Compound  Space group  Theory  Separation of the two highest valence bands in the VBM spin channel [eV]
Rb3Li2UCl9  P-3m1  ML-r2SCAN+U  0.092
Gd4TiO8  P4bm  ML-r2SCAN  0.005
Rb2ReCl6  R-3  ML-r2SCAN+rVV10  0.095
Mn5(TeO3)4Br2  P2_1/c  ML-r2SCAN+U+rVV10  0.006
RbMn(SO4)2  C2/m  ML-r2SCAN+U  0.378
MnBiTeO6  P-31c  ML-r2SCAN+U  0.094
MnBi2B6S2O15  P3_221  ML-r2SCAN+U  0.034
CdNi3XeO8  Ima2  ML-r2SCAN+U  0.057
Na2Ni3O7  P6_3/m  ML-r2SCAN+U  0.005
Re2NS2Cl11  C2/c  ML-r2SCAN+rVV10  0.003
KNpSe4  P4/nbm  ML-r2SCAN+rVV10  0.076
TlFeTeO6  P-31c  ML-r2SCAN  0.006
Fr2ReBr6  Fm-3m  ML-r2SCAN+rVV10  0.024
K2CaVF6  Fm-3m  ML-r2SCAN+U  0.005
Rb2K2IrO4  C2/m  ML-r2SCAN  0.318
Ni2FeTaO6  P2_1/m  ML-r2SCAN+U  0.001